Estimates from a network trained on simulations for materials that may not exist (not calculations)

ML-r2SCAN predicts that MoSn [Cmcm] has an interband ε2 (1 eV) of 25.4.

ML-r2SCAN predicts that MgMoPd₄ [C2/m] has an interband ε2 (1 eV) of 43.0.

ML-r2SCAN predicts that CrGa₂In₂Pt₂ [R3̄m] has an interband ε2 (1 eV) of 29.2.

ML-r2SCAN gives Nb₄Sb₈Ti [P6₃/mmc] an interband ε2 (1 eV) of 26.9.

ML-r2SCAN gives AgMg₂ [P6̄2m] an interband ε2 (1 eV) of 41.7.

ML-r2SCAN gives C₄Ce₃Co [P1̄] an interband ε2 (1 eV) of 29.9.

ML-r2SCAN gives MnMo₈NbTaV [P1] an interband ε2 (1 eV) of 59.

ML-r2SCAN predicts that EuRu₂ [Fd3̄m] has an interband ε2 (1 eV) of 53.8.

ML-r2SCAN gives Al₂Ba₁₃F₃In₂Ir [C2/m] an interband ε2 (1 eV) of 18.9.

ML-r2SCAN gives La2ScGa3 [P-1] an interband ε2 (1 eV) of 32.5.

ML-r2SCAN gives Ba₅Fe₂Zn [I4/mcm] an interband ε2 (1 eV) of 31.2.

ML-r2SCAN gives CrCu₂Ga₁₄Zn₃ [P6₃/mmc] an interband ε2 (1 eV) of 92.

ML-r²SCAN+rVV10 predicts that ordered Ba₀.₅Ca₀.₅CuGa [P4mm] has an interband ε2 (1 eV) of 26.4.

ML-r2SCAN gives Cu₁₀NiSr [Pmmm] an interband ε2 (1 eV) of 32.0.

ML-r2SCAN predicts that CaLaAuSn [F-43m] has an interband ε2 (1 eV) of 32.9.

ML-r2SCAN gives La5Sc2Si6Au3 [Immm] an interband ε2 (1 eV) of 21.7.

ML-r2SCAN gives Y3InPt2 [P-3m1] an interband ε2 (1 eV) of 26.8.

ML-r2SCAN predicts that GeRh₄Sb₃ [Pm] has an interband ε2 (1 eV) of 16.5.

ML-r2SCAN gives VW2Rh2 [P4/mbm] an interband ε2 (1 eV) of 52.4.

ML-r2SCAN predicts that Al₂Co₂IrMn₂Sb [P4̄m2] has an interband ε2 (1 eV) of 14.8.

ML-r2SCAN gives ordered Ga₀.₂₅In₀.₇₅Nb [P4/mmm] an interband ε2 (1 eV) of 31.7.

ML-r2SCAN gives Ag₃Au₂ [Cmcm] an interband ε2 (1 eV) of 13.6.

ML-r2SCAN predicts that YSc2Ca [P4/mmm] has an interband ε2 (1 eV) of 31.8.

ML-r2SCAN predicts that GdMg₂Sc [P6₃/mmc] has an interband ε2 (1 eV) of 32.6.

ML-r²SCAN+rVV10 gives ordered Sr₀.₅Ca₀.₅CdBi₂ [I4mm] an interband ε2 (1 eV) of 7.8.

ML-r2SCAN predicts that Ca₃Cr₂Ga₂N₅ [R32] has an interband ε2 (1 eV) of 7.3.

ML-r2SCAN gives Ba2Mg12Zn7 [P-6] an interband ε2 (1 eV) of 50.5.

ML-r2SCAN gives Cu6GaGe [Pmm2] an interband ε2 (1 eV) of 20.2.

ML-r2SCAN predicts that V2NbGe [P4/mmm] has an interband ε2 (1 eV) of 42.8.

ML-r2SCAN predicts that Zr6IrBi2 [P-62m] has an interband ε2 (1 eV) of 32.3.

ML-r2SCAN predicts that Ag₃In₉Rh₃WY₁₂ [P4/mmm] has an interband ε2 (1 eV) of 34.9.

ML-r2SCAN predicts that AgCo₂Te₃ [Cmcm] has an interband ε2 (1 eV) of 21.9.